Predictions of a model fitted to DFT for possibly hypothetical materials (not calculations):

When 1L GeS in contact with Mo (110) is calculated with ML-r2SCAN+rVV10, the work of separation without relaxation is 4.2 J m-2.
When the interface between Au (111) and LaScO3 (010) is calculated with ML-r2SCAN+rVV10 (remark: this method failed a lab check), the work of separation is 1.0 J m-2.
When Hf2GaAl in P21/c is calculated with ML-DFT-HSE06, the predicted E_gap is 0.0 eV.
When monolayer ZrS3 on Y(0001) is calculated with ML-r2SCAN+rVV10, the work of separation without relaxation is 5.9 J m-2.
We ran ML-r2SCAN+rVV10 on Na8Mg3CdSn6S20 in C2/m, monoclinic (300 K) and found that its kL (no isotope scattering) is 1.9 W m⁻¹ K⁻¹.
We ran ML-r2SCAN and r2SCAN+rVV10 on MgBr2 in P63mc and found that its high-frequency dielectric constant is 3.3.
We ran ML-r2SCAN+rVV10 on HgSn3Ge21P3 in P-3m1, trigonal and found that its ΔEf is 0.0 eV atom⁻¹.
When the interface between Cd (0001) and WO3 (−101) is calculated with ML-r2SCAN+rVV10 with HSE06 band edges, the n-type Schottky barrier height is 0.1 eV.
When a neutral vacancy on the O sublattice (V_O) in Hf3SnO2(AsO4)4 in Cm, monoclinic (oxygen chemical potential at its upper limit) is calculated with ML-DFT-r2SCAN, the energy of formation is 2.0 eV.
We ran ML-r2SCAN+rVV10 on the LiPuHfS4 (101) surface in Imma, orthorhombic and found that its ionization potential is 3.9 eV.
When the Bi3Ni/Al2O3 interface is calculated with ML-DFT-r2SCAN (remark: a learned potential made the glass; this method failed a lab check), the EWF is 4.3 eV.
When amorphous GeTeS (atomic ratio Ge:Te:S = 51:31:18) is calculated with ML-r2SCAN+rVV10 (remark: a learned potential made the glass), the formation energy is 0.0 eV atom⁻¹.